Learned estimates of DFT results for possibly hypothetical materials (not calculations).

formula, symmetry, system, theory, result
TiV6Ge, "C2/c, #15", -, ML-r2SCAN, estimated bandgap energy 0.00 eV
Ti2NbC, R-3m, "Nb and Ti on each other's sites, charge: 0", ML-r2SCAN, swap energy ΔE_swap for two nearby atoms 0.31 eV